Estimates from a network trained on simulations for materials that may not exist:

rhombohedral InHf2Bi (space group #160)
functional: ML-r2SCAN meta-GGA
shear elastic modulus: 40.5 GPa